Machine-learning estimates, not calculations

Task: estimate the ML-r2SCAN+rVV10 result for a film of barium fluoride (110) on silver gallium telluride (101).
Answer: work of separation 0.39 J/m²

Task: estimate the ML-r2SCAN+rVV10 result for aluminum(111) on a tantalum pentoxide (100) substrate (remark: this method failed a lab check: a work of adhesion's change between two substrates).
Answer: work of separation 0.97 J/m²

Q: What does ML-r2SCAN+rVV10 give for a film of cubic germanium telluride (100) on potassium bromide (100)?
A: The work of separation is 0.19 J/m².

Q: What does ML-r2SCAN+rVV10 give for a film of indium(101) on nickel disilicide (111)?
A: The work of separation is 1.3 J/m².